In place of calculations or measurements, all entries below give a machine-learned model's estimate of what the named method would yield. Some random noise has been added.

Estimated total binding energy for a single BeCV defect in silicon (remark: all defects neutral) (ML-estimated HSE06): 2.34 eV.
System: a single H interstitial adjacent to a single vanadium atom replacing Ge in SiGe, ordered as zinc blende (the real alloy is random); functional: ML-estimated HSE06; binding energy (energy released when two neutral defects form a neutral pair): 1.94 eV.
For reference, the ML-estimated HSE06 total neutral-cluster binding energy for the BiMg3V complex in Si (Fd-3m) is 6.91 eV.
Method: ML-estimated HSE06; property: binding energy (energy released when two neutral defects form a neutral pair); structure: SiGe (F-43m) with a single N atom replacing Si sitting right next to one Sb atom in place of a host Si atom; value: about 0.97 eV.
Property: complex binding energy (sum of the two neutral formation energies minus that of the neutral pair); system: a pair of adjacent defects in germanium comprising interstitial H and substitutional As; ML-estimated HSE06 value: 0.2 eV.
Note on the Y_Si substitutional defect and substitutional Cr on the Si site side by side in Si: defect binding energy (pair and separate parts all uncharged, positive means bound) with ML-estimated HSE06 is 2.7 eV.
The interstitial detachment energy (cost of moving the added interstitial far from the cluster, all species neutral) that ML-estimated HSE06 assigns to interstitial Hf added to the vacancy-dopant cluster P3V in Si (Fd-3m) is 2.85 eV.
Result for a cluster of two Zn substituted next to a vacancy in Si (Fd-3m) with a single S interstitial attached, ML-estimated HSE06 level, sequential binding energy (energy with which the preformed neutral cluster holds one further neutral interstitial): 5.57 eV.
The incremental binding energy (separate cluster and interstitial minus the combined complex, all neutral) obtained with ML-estimated HSE06 for the complex formed when the Fe_i defect joins a cluster of three C substituted next to a vacancy in germanium is 3.9 eV.
The ML-estimated HSE06 functional places the defect-pair binding energy (all species neutral, positive for attraction) for a defect pair in SiGe, ordered as zinc blende (the real alloy is random) with a single Bi atom replacing Ge next to the Zn_Ge substitutional defect at 1.30 eV.
Using ML-estimated HSE06, we find that the neutral-pair binding energy (positive when the pair is more stable than its separate neutral parts) for SiGe, ordered as zinc blende (the real alloy is random) with substitutional Pt on the Ge site sitting right next to Cr at an interstitial site is about 2.04 eV.
For SiGe (F-43m) with Au at a site normally held by Ge sitting right next to the Pd_Ge substitutional defect (remark: all defects neutral), we find the ML-estimated HSE06 pair binding energy to be 0.3 eV.
The ML-estimated HSE06 functional places the neutral-pair binding energy for the Ba_Ge substitutional defect in the first coordination shell of Sc at a site normally held by Ge in SiGe (F-43m) at about 1.9 eV.
[ML-estimated HSE06] The binding energy for Si (Fd-3m) with C on the Si sublattice sitting right next to vanadium on a host lattice site (remark: all defects neutral) is 1.4 eV.
With exchange and correlation described by ML-estimated HSE06, the trapping energy (energy released when the neutral cluster binds one more neutral interstitial) for a vacancy whose nearest neighbours include three Se in germanium with vanadium at an interstitial site attached is 1.72 eV.
Entry for an extra Mn atom between lattice sites as a nearest neighbour of Al occupying one Si site in SiGe: ML-estimated HSE06 pairing energy (isolated neutral defects minus neutral pair, positive if bound) = 1.7 eV.
